Properties predicted by machine learning for possibly hypothetical materials.

ML-DFT-r2SCAN gives Sr3Bi2O6 [I4/mmm] an in-plane (ab) electron effective mass of 0.36 m_0.
ML-r2SCAN shifted to the HSE06 gap predicts that Be2PdF8 [C2/m] has a refractive index at 589 nm of 1.70.
ML-DFT-r2SCAN predicts that Li2BeInSnS5 [P-1] has a m_dh* of 3.49 m_0.
ML-r2SCAN+rVV10 gives SrS3 [Pnma] a maximum ω_LO(Γ) of 497 cm⁻¹.
ML-DFT-r2SCAN gives MgBeTe2 [Cm] a Debye temperature of 249 K.
ML-DFT-r2SCAN gives Y4NiRh3 [Pm] a highest spin moment in any atom-centred sphere of 0.25 Bohr magnetons.
ML-DFT-r2SCAN gives V5Co4P4 [I4/m] a D(E_F) of 0.64 per eV per atom.
ML-DFT-HSE06 predicts that Zn2Fe2O5 [P63/mmc] has an optical birefringence of 0.060.